crystal	symmetry	method	threshold energy for direct absorption of 1 per micrometer [eV]
Sr3CaPa2O9	Pm	ML-r2SCAN shifted to the HSE06 gap+SOC	5.28
Ra3Hf2O7	I4/mmm	ML-r2SCAN shifted to the HSE06 gap	5.34
RbPrSiO4	P21/m	ML-r2SCAN shifted to the HSE06 gap	6.53
Na2UPuO6	I4mm	ML-r2SCAN shifted to the HSE06 gap	3.23
Cu3Ca2PuO6	C2/m	ML-r2SCAN shifted to the HSE06 gap	2.43
P12H16Se2	Pc	ML-r2SCAN+rVV10 shifted to the HSE06 gap	3.75
Hf2TiSn8Ge4Te18	Cm	ML-r2SCAN+rVV10 shifted to the HSE06 gap	0.74
Hg3Mo8Se16	R3m	ML-r2SCAN+rVV10 shifted to the HSE06 gap	1.29
MoP2Cs2F12	P-1	ML-r2SCAN+rVV10 shifted to the HSE06 gap	4.21
LiRhN2O7	P21	ML-r2SCAN shifted to the HSE06 gap	3.77
Li6GeI3Br4Cl3	Cmc21	ML-r2SCAN+rVV10 shifted to the HSE06 gap	2.51
Rb2Tl3InBr6	C2/m	ML-r2SCAN+rVV10 shifted to the HSE06 gap	3.09